| Formula | Space group | System | Functional | Remark | Result |
|---|---|---|---|---|---|
| LuOF | P4/nmm | interstitial Cu | an ML model of the study of a defect (r2SCAN, against HSE06's band edges, with one trapped carrier's self-interaction removed) | further charges may be stable | defect's formation energy in mid-gap, under the growth that favours it 3.6 eV |
| SrTaZn2FeSi2Pd | I-4m2 | (101) surface | ML-r2SCAN | - | work function 3.5 eV |
| AgGaO2 | I-42d | - | ML-r2SCAN | - | electronic permittivity by r2SCAN 4.8 |
| C6H2CaO4S | Pbcm | - | ML-r2SCAN | without LO-TO splitting | highest zone-center phonon 3236 cm-1 |
| a-Se$_{0.63}$Si$_{0.21}$Te$_{0.16}$ | - | - | ML-HSE06 | a learned potential made the glass | estimated gap without tail states 2.2 eV |
| Re$_{2}$P contact to InAlP$_{2}$(110) | - | - | ML-r2SCAN | - | interface energy 1.5 J/m² |
| Nd$_{2}$O$_{2}$Te(103) [I4/mmm] on Ca$_{3}$AsN(100) [Pnma] | - | - | ML-r2SCAN+rVV10 | this method failed a lab check | work of separation 1.0 J/m² |
| a-Si$_{0.84}$Al$_{0.16}$O$_{x}$ | - | - | ML-r2SCAN | a learned potential made the glass | formation energy -2.9 eV/atom |
| a-Te$_{0.58}$Ge$_{0.25}$Sb$_{0.17}$ | - | - | ML-r2SCAN with HSE06's shift | a learned potential made the glass; this method failed a lab check | estimated Tauc gap 0.5 eV |
| AgAl3As2S2 | P-4m2 | As on Al's site | ML-HSE06 | further charges may be stable | transition level above valence band (+1/0) 1.0 eV |
| In0.5Ga0.5As0.125Sb0.875/In0.25Al0.4375Ga0.3125Sb on GaSb(001) | - | - | ML-HSE06+SOC | this method failed a lab check | electron barrier from the first layer into the second 0.6 eV |
| cubic AlGa$_{3}$ | #221 | (111)-oriented surface | ML-RPBE | - | adsorption energy of CO by RPBE -0.2 eV |
| triclinic As$_{5}$RuSb | #2 | - | ML-r2SCAN | - | shear modulus 67 GPa |
| KBr(100) [Fm$\bar{3}$m]/Si(100) [Fd$\bar{3}$m] heterojunction, lattice match 3 | - | - | ML-r2SCAN+rVV10 with HSE06 band edges | - | valence offset (film less substrate) -3.1 eV |
| tetragonal H$_{2}$C$_{6}$N$_{2}$O | #111 | - | ML-HSE06 | - | estimated band gap 3.6 eV |
| rhombohedral O$_{12}$Tb$_{4}$Ti$_{3}$ | #148 | - | ML-r2SCAN | - | hole mass 2.6 m_e |
| K(110)/LiYF$_{4}$(112) | - | - | ML-r2SCAN+rVV10 | this method failed a lab check | work of separation 0.3 J/m² |
| Nb$_{3}$Sn contact to AlSb(001) | - | - | ML-r2SCAN | - | interface energy 0.8 J/m² |
| amorphous Al1O1.09N0.27 on InP | - | - | ML-r2SCAN with hybrid band edges | a learned potential made the glass; this method failed a lab check | electron barrier 2.6 eV |
| tetragonal GaO$_{7}$Ra$_{3}$Sb | #107 | - | ML-HSE06 | - | electronic permittivity 4.0 |
| rhombohedral titanium(IV) pyrophosphate (TiP$_{2}$O$_{7}$) | #146 | - | ML-r2SCAN | - | bulk modulus 86 GPa |
| K3Ba18Be2O18F7 | P2 | (11-1) surface | ML-PBEsol | - | surface energy 0.4 J/m2 |
| SmRh(111) [Pm$\bar{3}$m] contact to Cu$_{2}$HgSiTe$_{4}$(110) [I$\bar{4}$2m], lattice match 3 | - | - | ML-r2SCAN+rVV10 with HSE06 band edges | this method failed a lab check; 4f levels left out | electron barrier 0.3 eV |
| amorphous Ta$_{0.9}$Zr$_{0.1}$O$_{2.45}$ deposited on 4H-SiC | - | - | ML-r2SCAN with hybrid band edges | a learned potential made the glass; this method failed a lab check | electron barrier 0.3 eV |
| GaSb | P63mc | Nd on Ga's site | ML-HSE06 | further charges may be stable; 4f levels left out | transition level above valence band (+1/0) 0.0 eV |
| orthorhombic MoN$_{5}$Y$_{3}$ | #62 | (101)-oriented surface | ML-r2SCAN | - | surface energy 1.3 J/m2 |
| a-Ta$_{0.66}$Al$_{0.34}$O$_{2.16}$ | - | - | ML-r2SCAN+rVV10 | a learned potential made the glass | formation energy -3.1 eV/atom |
| Pt$_{3}$Ta on amorphous SiO$_{2}$ | - | - | ML-r2SCAN | a learned potential made the glass; this method failed a lab check | effective work function 4.7 eV |
| chalcopyrite MgP$_{2}$Sn | - | C substituting for Sn (C$_{\mathrm{Sn}}$) | ML-HSE06 | further charges may be stable | transition level above valence band (0/-1) 1.9 eV |
| CdSb2 | P-3m1 | (10-11) surface | ML-r2SCAN | - | surface energy 0.3 J/m2 |
| BaZnO2 | P3121 | (01-12) surface | ML-PBEsol | - | ionization potential 4.4 eV |
| LaGaO3/AgNbO3 on La0.5Y0.5ScO3(001) | - | - | an ML model of a dielectric-dependent hybrid+SOC | this method failed a lab check | electron barrier from the first layer into the second -2.4 eV |